Estimated by a model fitted to DFT

estimated HSE06 run on SiC [P63mc], As migration by the interstitial mechanism, 4H, charge -1 finished: activation energy for migration = 1.92 eV
surrogate HSE06 run on monoclinic HfO2, nearest-neighbor pair of an O interstitial and an extra, interstitial Cr atom finished: stabilization energy of the pair in Cr_i(+1) + O_i(-2) → Cr_i–O_i(-1) = 0.95 eV
surrogate hybrid DFT (HSE06) run on diamond cubic Si [Fd-3m], P on Si's site next to interstitial vanadium (V, which isn't a vacancy) finished: binding energy (positive if they attract) (P_Si(+1) + vanadium_i(0) → P_Si–vanadium_i(+1)) = 0.19 eV
ML-HSE06 run on wurtzite GaN, Sc_Ga substitutional defect as a nearest neighbour of Ca on the Ga sublattice finished: neutral complex dissociation energy = 0.03 eV
ML-estimated HSE06 run on alpha-Al2O3 [R-3c], C atom occupying an Al site paired with a Ta atom occupying an Al site finished: energy gain upon C_Al(-3) + Ta_Al(0) → C_Al–Ta_Al(-3) = 3.27 eV
surrogate HSE06 run on wurtzite AlN [P63mc], complex of phosphorus at an aluminum site and a sodium atom at an interstitial site finished: charge-conserving binding energy for P_Al(-2) + Na_i(-1) → P_Al–Na_i(-3) = 2.15 eV
estimated HSE06 run on β-Ga2O3 [C2/m], F_O substitution next to interstitial Cu finished: binding energy (Fermi level at the host's own trapped hole's level) = -0.77 eV
ML-predicted HSE06 run on α-quartz SiO2, Cd-on-Si substitution with the Cu_i defect as its nearest neighbour (remark: shallow levels aren't counted) finished: energy of the +1/0 transition above the valence band top = 2.25 eV
estimated r2SCAN run on zinc-blende ZnS, 0 state of mobile interstitial Pt finished: activation energy for migration = 0.86 eV